Estimated by a model fitted to DFT

| Compound | Symmetry | Case | Theory | Remark | Result |
|---|---|---|---|---|---|
| 4H-SiC | - | nearest-neighbor pair of a Ti_Si substitution and an As atom occupying a C site | ML-predicted HSE06 | shallow levels aren't counted | ε(+1/0) referenced to the valence band edge 2.34 eV |
| diamond-cubic Ge | Fd-3m | one Fe atom in an interstitial position and one Bi atom in place of a host Ge atom side by side | ML-HSE06 | shallow levels aren't counted | transition level above valence band (+2/+1) 0.18 eV |